Approximate values from a learned model for materials that may not exist (not first-principles results):

Within ML-r2SCAN, HgO₃Zr [R3c, #161] is found to have an εs of 47.1.

Within ML-r2SCAN+rVV10, Zn8PtTe7 [P3m1] is found to have an εs of 12.8.